Estimated by a model fitted to DFT

At the estimated HSE06 level, the Be interstitial next to N substituting for O in monoclinic HfO2 (space group P21/c) (remark: shallow levels aren't counted) shows an energy of the +6/+5 transition above the valence band top of 0.99 eV.